Properties predicted by machine learning for real and hypothetical materials

compound & symmetry & theory & result \\
\hline
RaSrMgHgSb$_{3}$ & C2/m, #12 & ML-r²SCAN+rVV10 & estimated band gap with SOC 0.1 eV \\
Ca$_{9}$Zr$_{12}$Al$_{4}$Pd$_{2}$ & P1, #1 & ML-DFT (r2SCAN) & interband part of Im ε(ω) at a photon energy of 2 eV 18 \\